Estimated by a model fitted to DFT

P$\bar{3}$m1 Ta$_2$C (01$\bar{1}$1)/P$\bar{3}$m1 AgScSe$_2$ (10$\bar{1}$2); estimated r²SCAN+rVV10 (remark: this method failed a lab check: work of separation); interface separation energy: 1.77 J/m2
Fm$\bar{3}$m Mg$_2$Sn (110)/R$\bar{3}$m RbPrSe$_2$ (10$\bar{1}$4); estimated r²SCAN+rVV10; interface separation energy: 0.65 J/m2
C2/m TaSb$_2$ (001)/Cmcm Hf$_3$AlN (001); estimated r²SCAN+rVV10; interface separation energy: 2.95 J/m2
P6$_3$/mmc Ti$_2$GaC (0001)/Pa$\bar{3}$ PtP$_2$ (110); estimated r²SCAN+rVV10 (remark: this method failed a lab check: work of separation); interface separation energy: 4.31 J/m2